Q: What does ML-r2SCAN+rVV10 give for I4/mmm Sr2TiO4(001) on P63/mmc CuAlO2(10-10) (remark: this method failed a lab check)?
A: The ideal work of separation is 0.59 J/m².

Q: What does ML-r2SCAN give for YScPd4Al2 [P-6m2]?
A: The E_form is -0.93 eV per atom.

Q: What does ML-r2SCAN+rVV10 give for amorphous Ti52La33Sc15 oxide (remark: a learned potential made the glass)?
A: The energy of formation ΔEf is -3.59 eV per atom.

Q: What does ML-r2SCAN give for a neutral Ni vacancy in AsNiP [Cc, No. 9] (μ_Ni at the Ni-rich limit)?
A: The formation energy is 2.61 eV.

Q: What does ML-r2SCAN give for Bi11Cu27Pb14Zr48 glass (remark: a learned potential made the glass)?
A: The mass per unit volume is 8.53 g/cm3.

Q: What does ML-r2SCAN+U give for Ba15Cu8O48PbW8 [Pm, No. 6]?
A: The E_form is -2.45 eV per atom.

Q: What does ML-r2SCAN with HSE06 band edges give for Sn4As3 on 4H-SiC (0001) (remark: this method failed a lab check)?
A: The electron barrier height is 1.14 eV.

Task: estimate the ML-r2SCAN result for Hf2Ni on AlGaN2 (0001).
Answer: specific interfacial energy -1.52 J/m²

Q: What does ML-r2SCAN give for Rh3Mg/Al2O3 (remark: a learned potential made the glass; this method failed a lab check)?
A: The eWF is 4.03 eV.

Q: What does ML-r2SCAN+rVV10 give for amorphous Sc64Ge36 oxide (remark: a learned potential made the glass)?
A: The E is 112 GPa.

Q: What does ML-r2SCAN give for Mo3Zn/ZrO2, interfacial oxygen 2 nm⁻² (remark: a learned potential made the glass; this method failed a lab check)?
A: The eWF is 4.15 eV.

Task: estimate the ML-r2SCAN+rVV10 result for Fddd Sc2S3(001) on R-3c TeO3(11-20) (remark: this method failed a lab check).
Answer: ideal work of separation 1.83 J/m²

Task: estimate the ML-r2SCAN result for Nb4O15Rh2Sr3 [R-3, No. 148].
Answer: estimated E_gap 1.34 eV

Task: estimate the ML-r2SCAN+rVV10 result for amorphous La0.78Te0.22O1.61 (remark: a learned potential made the glass).
Answer: energy of formation ΔEf -3.09 eV per atom

Q: What does ML-r2SCAN give for Ca2La4N5 [P2_1, No. 4]?
A: The αV/3 at 300 K is 9.2 ppm/K.

Task: estimate the ML-r2SCAN with HSE06's shift result for amorphous Si83Al10Zr7 oxide (remark: a learned potential made the glass; this method failed a lab check).
Answer: estimated Tauc gap 6.07 eV

Task: estimate the ML-HSE06+SOC result for the Cd0.5Mg0.5S0.625Te0.375/Al0.875Ga0.125As0.3125Sb0.6875 heterojunction on a (001) GaSb substrate (remark: this method failed a lab check).
Answer: ΔEc (second layer relative to the first layer) 0.51 eV

Task: estimate the ML-r2SCAN+rVV10 result for the Pt (111)/CoSi2 (110) interface (remark: this method failed a lab check).
Answer: ideal work of separation 4.46 J/m²

Q: What does an ML model of a dielectric-dependent hybrid+SOC give for the β-Ga2O3/β-In0.5Al1.5O3 heterojunction on a (−201) β-Al0.75Ga1.25O3 substrate (remark: this method failed a lab check)?
A: The ΔEc (second layer relative to the first layer) is 0.94 eV.

Task: estimate the ML-r2SCAN result for the (11-23) surface of Y6ScPt7Rh4Au2 [R-3m].
Answer: work function Φ 3.84 eV

Q: What does an ML model of the study of adsorption in HSE06 (starting from r2SCAN's structures) give for an As8Se8Sr11(0 0 1) slab [P-4, No. 81]?
A: The HSE06 adsorption energy of H is 0.26 eV.

Task: estimate the ML-r2SCAN result for amorphous Ga52Al41Zr7 oxide (remark: a learned potential made the glass).
Answer: DC dielectric constant 11.0

Q: What does ML-r2SCAN+rVV10 give for an As2KO7Y(0 0 1) slab [P2_1/c, No. 14]?
A: The ionisation energy is 7.04 eV.

Q: What does ML-HSE06 give for Si-site Pd in spodumene (AlLiO6Si2) (remark: further charges may be stable)?
A: The ε(0/-) − Ev is 3.29 eV.